Surrogate-model predictions

Calculations on a film of hexagonal Zr(10-11) on antifluorite Rh2P(111) with ML-r2SCAN+rVV10 yield a work of separation of 3.91 J/m².
With ML-r2SCAN+rVV10, we obtain for Al(111) in contact with TiO2(001) (brookite structure) (remark: this method failed a lab check: a work of adhesion's change between two substrates) a work of separation of 1.27 J/m².
With ML-r2SCAN+rVV10, we obtain for a film of cubic Pd13Te3(100) on matlockite-type BaHBr(001) (remark: this method failed a lab check: work of separation) a work of separation of 0.7 J/m².
With ML-r2SCAN+rVV10, we obtain for a film of cubic Ti2C(100) on cubic LaCd(100) a work of separation of 2.03 J/m².